# Predictions of a model fitted to DFT for materials that may not exist

At the ML-DFT-r2SCAN level, amorphous Sb72Al28 oxide (remark: a learned potential made the glass) shows an energy of formation of -2.1 eV per atom.
At the ML-r2SCAN+D3 level, arsenic-antimony-selenium glass (43 at.% As, 15 at.% Sb and 42 at.% Se) (remark: a learned potential made the glass) shows an energy of formation of 0.0 eV per atom.
According to ML-DFT-r2SCAN, Al<sub>18.8</sub>Si<sub>18.8</sub>O<sub>55.5</sub>N<sub>6.9</sub> glass (remark: a learned potential made the glass) has an energy of formation of -2.8 eV per atom.
According to ML-r2SCAN+D3, germanium-antimony-tellurium-selenium glass (22 at.% Ge, 16 at.% Sb, 31 at.% Te and 31 at.% Se) (remark: a learned potential made the glass) has an energy of formation of -0.1 eV per atom.
According to ML-DFT-r2SCAN, amorphous Si63Ta34Y3 oxynitride with 20% N (remark: a learned potential made the glass) has an energy of formation of -2.5 eV per atom.
At the ML-DFT-r2SCAN level, Si<sub>21.7</sub>Sc<sub>13.9</sub>O<sub>64.3</sub> glass (remark: a learned potential made the glass) shows an energy of formation of -3.2 eV per atom.
At the ML-DFT-r2SCAN level, amorphous La49Si39Al12 oxynitride with 37% N (remark: a learned potential made the glass) shows an energy of formation of -2.6 eV per atom.
According to ML-DFT-r2SCAN, Si<sub>19.8</sub>Mg<sub>10.7</sub>Al<sub>7.6</sub>O<sub>61.8</sub> glass (remark: a learned potential made the glass) has an energy of formation of -3.0 eV per atom.